Estimates, from a fitted model

Columns: ML-estimated band gap [eV]; ML-estimated thermal conductivity κ [W/(cm K)]; ML-estimated volume per atom [Å³/atom]; ML-estimated characteristic Debye temperature [K]; ML-estimated energy of formation [eV per atom]
Bi0.5Ga0.5SbO4 | 3.28, 0.0453, 12.02, 436, -1.67
GaAs0.4Sb0.6 | 0.72, 0.113, 25.9, 295, -0.29
Pr4NCl3O3 | 4.02, 0.0164, 19.22, 285, -3.14
CaFe3As5O16 | 2.75, 0.0308, 12.60, 428, -1.70
Ba0.4Sr0.6CrO3 | 0.72, 0.0235, 12.01, 502, -2.65
Tb(SrS2)3 | 2.15, 0.0118, 24.8, 274, -2.08
RbCeCdTe3 | 1.80, 0.0080, 37.5, 135, -1.27
Li1.8Na0.2SiO3 | 7.54, 0.0313, 10.33, 672, -2.84